1. amorphous As0.56Te0.35In0.09: ML-r²SCAN with HSE06's shift (remark: a learned potential made the glass; this method failed a lab check) predicted Tauc optical gap 0.69 eV
2. double-layer SrB2N2H10: ML-r²SCAN+rVV10 (remark: this method failed a lab check) interfacial work of separation 0.285 J/m²
3. SiSbAs in Pbam, orthorhombic: ML-r²SCAN predicted E_gap 1.08 eV
4. Pb2SnZn in Amm2, orthorhombic: ML-r²SCAN bulk modulus B_0 44.9 GPa
5. Ag2Pu(SO3)2F2 in Cmce, (131) surface, from the bulk band edges: ML-HSE06 IP 7.08 eV
6. cubic BaF2(110)/cubic Ca3SnO(110) junction: ML-r²SCAN+rVV10 (remark: this method failed a lab check) separation work 0.89 J/m²
7. CaWO4(001) covered by Ir(111): ML-r²SCAN+rVV10 (remark: this method failed a lab check) ideal work of separation (W_sep) 0.69 J/m²
8. crystalline Hf3AlC4/a-ZrO2, with 4.5 interfacial O atoms per nm²: ML-r²SCAN (remark: a learned potential made the glass) work of separation with slabs frozen at the interface geometry 4.23 J/m²
9. Cu3BTe3S(112) surface in Cm, monoclinic: ML-r²SCAN γ_surf 0.32 J/m²
10. ErPt2 on an InGaAs2(110) substrate: ML-r²SCAN interfacial energy 0.44 J/m²
11. Zn2AsN3(100) surface in P42/mnm, tetragonal: ML-r²SCAN IP 5.55 eV
12. amorphous Hf57Sc33Si10 oxynitride with 46% N: ML-r²SCAN+rVV10 (remark: a learned potential made the glass) mass per unit volume 7.50 g/cm3
13. amorphous Te0.4Sb0.34Si0.15Ge0.11: ML-r²SCAN+rVV10 (remark: a learned potential made the glass) formation energy 0.07 eV/atom
14. CoGa3 on a SiGe(110) substrate: ML-r²SCAN interfacial energy 0.86 J/m²
15. AgYSe2 in R3m: ML-G0W0 with spin-orbit coupling predicted E_gap 2.46 eV
16. OsB2(110) covered by Fe(110): ML-r²SCAN+rVV10 (remark: this method failed a lab check) ideal work of separation (W_sep) 4.65 J/m²
17. amorphous InZnSnOx (In:Zn:Sn = 42:38:20): ML-r²SCAN+rVV10 (remark: a learned potential made the glass) mass per unit volume 6.46 g/cm3
18. amorphous Ge0.43Se0.32As0.25: ML-r²SCAN+D3 (remark: a learned potential made the glass) formation energy -0.03 eV/atom
19. Ti2Ga on N-terminated diamond(001): ML-r²SCAN interfacial energy 1.32 J/m²
20. InP/Al0.0625In0.9375As heterojunction grown on InP(110): ML-HSE06 + SOC (remark: this method failed a lab check) valence band lineup (InP measured from In0.9375Al0.0625As) -0.59 eV
21. ZrN(100)/1L-GeS contact: ML-r²SCAN+rVV10 unrelaxed interfacial cleavage energy 1.36 J/m²
22. SrSbO3Br in Pnma, orthorhombic: ML-G0W0 with spin-orbit coupling predicted E_gap 4.91 eV
23. amorphous aluminum magnesium oxynitride (Al0.92Mg0.08O1.332N0.085): ML-r²SCAN+rVV10 (remark: a learned potential made the glass) mass per unit volume 3.13 g/cm3
24. RbBS3 in P21/c, monoclinic, Bi replacing S (Bi_S): ML-r²SCAN with HSE06 band edges (remark: further charges may be stable) (1+/0) defect level above the top of the valence band 1.04 eV